* Zr7Ta8MoC16 (P-1): ML-r²SCAN Debye temperature θ_D 641 K
* Imm2 Cu2SnTe3(010) on F-43m GaAs(110): ML-r²SCAN+rVV10 d_min (film–substrate) 2.38 Å
* La8YCu7Se24 (Pm-3m): ML-r²SCAN+U magnitude of the spin polarization at the Fermi level 7.0 %
* Zr12Mn7As12P4Ir21 (Amm2): ML-r²SCAN V/N 16.2 Å³ per atom
* AuScS2 (Aea2): ML-r²SCAN+rVV10 formation energy per atom including spin-orbit coupling -1.34 eV per atom
* Mg2BN2I (P2_1/m): ML-r²SCAN Frohlich constant for electrons 1.69
* Sc6Ni3C4O (Pnma): ML-r²SCAN C13 93 GPa
* Cd2InGaTeSe3S (C2/c): ML-r²SCAN+rVV10 shifted to the HSE06 gap refractive index extrapolated to infinite wavelength 2.60
* BaCaIn2BiPb2 (R-3m): ML-r²SCAN ε″ (interband, 0.5 eV) 36.5
* Y7Au2Zn (P4/mbm): ML-r²SCAN cohesive energy per atom 4.18 eV per atom
* CaCoMnC2 (Pc): ML-r²SCAN μ_0M_s 0.080 T
* TaEr3 (Imm2): ML-r²SCAN total DOS at the Fermi energy 0.88 per eV per atom